* CaSc3Pd4 in R-3m: ML-r²SCAN bandwidth of hyperbolic dispersion 0.000 eV